Surrogate-model predictions

Formula; System; Method; Result
monoclinic HfO2; substitutional Ba on the Hf sublattice paired with a Se_O substitution; estimated HSE06; binding energy of the neutral pair 2.68 eV
3C-SiC; single B atom replacing C and the P_C substitutional defect on neighbouring sites; ML-estimated HSE06; association energy for B_C(-1) + P_C(+1) → B_C–P_C(0) 0.52 eV